Predictions of a model fitted to DFT (not first-principles results).

RbMoO₂F₃ [#74]; ML-r²SCAN; longitudinal sound speed: 3.21 km/s
Tb4Fe2O9 [P21/c]; ML-r²SCAN; longitudinal sound speed: 5.44 km/s
CuInTiS₃ [#63]; ML-r²SCAN; longitudinal sound speed: 4.30 km/s
HoBe₁₃ [#226]; ML-r²SCAN; longitudinal sound speed: 9.05 km/s
La₁₆Cu₄PdRu [#12]; ML-r²SCAN; longitudinal sound speed: 2.77 km/s
Bi₂Ti₃O₉ [#158]; ML-r²SCAN; longitudinal sound speed: 4.96 km/s
Zr₅WIr₆ [#71]; ML-r²SCAN; longitudinal sound speed: 4.84 km/s
PuI₃ (plutonium(III) iodide) [#166]; ML-r²SCAN+rVV10; longitudinal sound speed: 2.07 km/s
Mn2AlIr6Pd3 [P21]; ML-r²SCAN; longitudinal sound speed: 4.96 km/s
ordered MnCoSi₀.₅Ge₃.₅ [#140]; ML-r²SCAN; longitudinal sound speed: 5.31 km/s
Sc₆CoBi₂ [#14]; ML-r²SCAN; longitudinal sound speed: 4.41 km/s
MnMoP₂PbF₁₈ [#148]; ML-r²SCAN+U; longitudinal sound speed: 3.04 km/s
Pb₂(BO₃)I [#150]; ML-r²SCAN; longitudinal sound speed: 2.68 km/s
Zr₄Rh₂In₄Bi [#10]; ML-r²SCAN; longitudinal sound speed: 4.35 km/s
Hf₄OGa [#97]; ML-r²SCAN; longitudinal sound speed: 4.64 km/s
Fe2TeI2 [R-3m]; ML-r²SCAN+rVV10; longitudinal sound speed: 2.65 km/s
YMnTe₂Pd₆PtRh [#160]; ML-r²SCAN; longitudinal sound speed: 4.10 km/s
ZrGeAs₂ [#166]; ML-r²SCAN+rVV10; longitudinal sound speed: 5.11 km/s
Ba₂Al₃Cu₅Si₂Pd₃ [#162]; ML-r²SCAN; longitudinal sound speed: 4.42 km/s
CaNiGe [Imma]; ML-r²SCAN; longitudinal sound speed: 5.18 km/s
ordered CrSn₀.₅Ge₀.₅O₄ [#12]; ML-r²SCAN+U; longitudinal sound speed: 8.25 km/s
HfSr₄Rh [#216]; ML-r²SCAN; longitudinal sound speed: 2.95 km/s
HfLi₂SrNi [#123]; ML-r²SCAN; longitudinal sound speed: 3.68 km/s
Sc8GeTe4Rb3 [R-3m]; ML-r²SCAN; longitudinal sound speed: 4.11 km/s